Estimates, from a fitted model

For each compound: ML-estimated band gap E_g [eV]; ML-estimated shear modulus [gigapascals]; ML-estimated Debye temperature θ_D [kelvin]; ML-estimated bulk modulus B [gigapascals]; ML-estimated volume per atom [Å³]
LaBiSTeO (P4/nmm, no. 129): 0.39 26 195 54 25.0
Rb1.3Cs0.7SnCl6: 4.5 5.6 139 10.4 30.0
BaPrCuSe₃: 1.9 25 218 47.3 26.7
ZnGa₄As₄S: 1.6 42 326 74 22.1
Ge₀.₇Sn₀.₃Sb₆Te₁₀: 0.36 18 170 34.5 31.5
Ca₀.₁Ba₁.₉Nb₂O₇: 3.8 55 378 99 14.41
HfSeS: 1.5 26 209 37.4 23.6
BaFe₂Ge₄O₁₂: 2.5 44 417 95 13.14
LiYbZnH₃ (P6₃/mmc, no. 194): 1.5 37 380 47.5 11.10
NaGaSe₂: 2.9 14 207 30.9 24.2
Y₂GeMoO₈: 3.6 54 454 147 12.08
Mg₀.₄₉Mn₀.₅₁GeN₂: 2.8 80 572 161 11.94
Sr₂SnTe₃ (Cc, no. 9): 1.2 20 192 34.1 34.7
MgCdGe₁.₈₄Si₀.₁₆As₄ (I-4, no. 82): 1.2 29 275 66 24.4
Ag2InScSe4: 1.4 17 187 52 24.2
Rb₂Zn₃Si₂S₈: 3.9 16 248 27.5 24.3